Estimated by a model fitted to DFT

[estimated HSE06] silicon, interstitial Cl atom and Pt occupying one Si site side by side: pair binding energy (Pt_Si(-1) + Cl_i(0) → Pt_Si–Cl_i(-1)) = 1.37 eV
[ML-HSE06] wurtzite GaN, Hf substituting for Ga with the H interstitial as its nearest neighbour: neutral binding energy = 1.92 eV
[surrogate HSE06] α-Al2O3, Sc on Al's site next to Y on Al's site (remark: shallow levels aren't counted): (+1/0) level measured from the valence band maximum = 0.56 eV
[estimated HSE06] SiGe, ordered as zinc blende (the real alloy is random), interstitial Li with C at an interstitial site as its nearest neighbour: binding energy when E_F lies at the valence band's top = 0.47 eV
[ML-estimated HSE06] CuAu-I ordered InGaAs2, extra, interstitial H atom beside Zr in place of one Ga atom, an ordered alloy: binding energy (positive if they attract) (Zr_Ga(+1) + H_i(+1) + 2 e⁻ → Zr_Ga–H_i(0)) = 0.13 eV
[ML-estimated HSE06] cubic In2O3, Ge on the In site paired with S replacing an O atom: energy gain upon Ge_In(+1) + S_O(+4) → Ge_In–S_O(+5) = -0.56 eV
[ML-HSE06] Si2N2O [Cmc21], N-on-O substitution paired with the Ge_Si substitutional defect at nearest-neighbour distance: binding energy for Ge_Si(-2) + N_O(-1) → Ge_Si–N_O(-3) = -1.01 eV
[ML-predicted HSE06] 4H-SiC, vacancy of Si next to interstitial Cl: binding energy (positive if they attract) (v_Si(-2) + Cl_i(-1) → v_Si–Cl_i(-3)) = 3.64 eV